Estimates for ideal, clean interfaces

{"compound": "Pm-3m TiRu(111) on P63/mmc Tm(10-10)", "method": "estimated r²SCAN+rVV10", "work of separation [J/m²]": 3.99}
{"compound": "Al3Sc(111)–VN(001) interface", "method": "estimated r²SCAN+rVV10", "remark": "this method has passed no lab check, and failed one on pairs that react", "work of separation [J/m²]": 1.87}
{"compound": "hexagonal Ru(10-11) on hexagonal NbAu2(10-10)", "method": "estimated r²SCAN+rVV10", "work of separation [J/m²]": 5.45}
{"compound": "hexagonal SrPd5(0001) on Heusler Co2MnGe(111)", "method": "estimated r²SCAN+rVV10", "work of separation [J/m²]": 4.01}
{"compound": "tetragonal PdHg(110) on chalcopyrite AgAlTe2(110)", "method": "estimated r²SCAN+rVV10", "remark": "this method failed a lab check: work of separation", "work of separation [J/m²]": 0.9}
{"compound": "P213 CoSi(110) on P63/mmc Lu(10-11)", "method": "estimated r²SCAN+rVV10", "work of separation [J/m²]": 3.85}
{"compound": "hexagonal Ru(0001) on orthorhombic GeSe(100)", "method": "estimated r²SCAN+rVV10", "remark": "this method failed a lab check: work of separation", "work of separation [J/m²]": 1.92}
{"compound": "monoclinic TaTe2(20-1) on fcc Cu(110)", "method": "estimated r²SCAN+rVV10", "work of separation [J/m²]": 1.23}
{"compound": "orthorhombic HfSi2(021) on fcc Cu(100)", "method": "estimated r²SCAN+rVV10", "work of separation [J/m²]": 3.07}
{"compound": "cubic ThN(111) on trigonal InSiTe3(0001)", "method": "estimated r²SCAN+rVV10", "remark": "this method failed a lab check: work of separation", "work of separation [J/m²]": 1.54}
{"compound": "I41/amd Sn(100) on I4/mmm Mn2Au(001)", "method": "estimated r²SCAN+rVV10", "work of separation [J/m²]": 2.4}
{"compound": "hexagonal HfB2(10-11) on cubic TiRu(111)", "method": "estimated r²SCAN+rVV10", "work of separation [J/m²]": 4.15}
{"compound": "orthorhombic SiSe2(010) on cubic GeTe(110)", "method": "estimated r²SCAN+rVV10", "work of separation [J/m²]": 0.22}
{"compound": "Fdd2 Y3Ge5(011) on I41/amd Sn(110)", "method": "estimated r²SCAN+rVV10", "work of separation [J/m²]": 1.29}
{"compound": "I41/amd MoB(001) on Fd-3m YNi2(100)", "method": "estimated r²SCAN+rVV10", "work of separation [J/m²]": 4.06}
{"compound": "cubic Co2MnSi(110) on cubic YPt3(110)", "method": "estimated r²SCAN+rVV10", "work of separation [J/m²]": 4.32}
{"compound": "I4/mcm Nb5Ge3(110) on Pnma Ca2Ge(001)", "method": "estimated r²SCAN+rVV10", "remark": "this method failed a lab check: work of separation", "work of separation [J/m²]": 1.82}
{"compound": "cubic CoAl2O4(100) on cubic KTaO3(110)", "method": "estimated r²SCAN+rVV10", "work of separation [J/m²]": 2.42}
{"compound": "orthorhombic CrB(111) on post-perovskite CaPtO3(010)", "method": "estimated r²SCAN+rVV10", "remark": "this method failed a lab check: work of separation", "work of separation [J/m²]": 2.27}
{"compound": "cubic CuBr(110) on rhombohedral GaF3(10-14)", "method": "estimated r²SCAN+rVV10", "work of separation [J/m²]": 0.46}
{"compound": "Fm-3m Ir(110) on I4/m Zr5Te4(110)", "method": "estimated r²SCAN+rVV10", "work of separation [J/m²]": 3.06}
{"compound": "I4/mcm Fe2B(001) on P4132 Ta3Al2C(100)", "method": "estimated r²SCAN+rVV10", "work of separation [J/m²]": 4.45}
{"compound": "orthorhombic PdSe2(001) on cubic MgAl2O4(100)", "method": "estimated r²SCAN+rVV10", "work of separation [J/m²]": 0.46}
{"compound": "fcc Al(111) on bcc V(110)", "method": "estimated r²SCAN+rVV10", "work of separation [J/m²]": 4.2}
{"compound": "cubic NiAl(110) on chalcopyrite AgGaTe2(110)", "method": "estimated r²SCAN+rVV10", "remark": "this method failed a lab check: work of separation", "work of separation [J/m²]": 1.21}
{"compound": "C15 PrMg2(111) on cubic MgAg(100)", "method": "estimated r²SCAN+rVV10", "work of separation [J/m²]": 1.99}
{"compound": "hexagonal Zn(0001) on monoclinic Pt5Se4(001)", "method": "estimated r²SCAN+rVV10", "work of separation [J/m²]": 1.25}
{"compound": "hexagonal TiSe(10-10) on AuCu3-type TmIn3(110)", "method": "estimated r²SCAN+rVV10", "work of separation [J/m²]": 1.36}
{"compound": "Ru(0001) on ZrSi2(001) (C49 structure)", "method": "estimated r²SCAN+rVV10", "remark": "this method has passed no lab check, and failed one on pairs that react", "work of separation [J/m²]": 4.27}
{"compound": "trigonal Ti6O(0001) on trigonal Pr2O3(0001)", "method": "estimated r²SCAN+rVV10", "remark": "this method failed a lab check: work of separation", "work of separation [J/m²]": 2.29}
{"compound": "cubic HoTl(100) on monoclinic CuAl(001)", "method": "estimated r²SCAN+rVV10", "work of separation [J/m²]": 3.18}
{"compound": "β-Mo2N(100) on hexagonal NbN(10-12)", "method": "estimated r²SCAN+rVV10", "work of separation [J/m²]": 3.67}